| Compound | Space group | System | Method | Vacuum work function [eV] |
|---|---|---|---|---|
| Co6GaGe | P-6m2 | (0001) surface | ML-r²SCAN | 4.8 |
| tetragonal strontium magnesium gold silicide (SrMgAu2Si) | I-4m2 | (001) face | ML-LDA | 2.6 |
| BaIrZn3 | P4/nmm | (100) surface | ML-r²SCAN | 3.2 |
| Nb3WC4 | R-3m | (0001) surface | ML-r²SCAN | 3.7 |